Estimates, from a fitted model

Table. ML-estimated forbidden gap [eV].
BaV2N0.1P1.9O10, 2.06
TeSbP, 0.74
Cd2In3Ag3S8, 1.91
K2Na2O3, 2.94
VPr0.8Rh0.2O4, 2.08
ZnCu2Sn0.14Ge0.86S4, 2.02
Be0.01Cd0.99P2, 2.07
Sr3MnGeO3, 1.36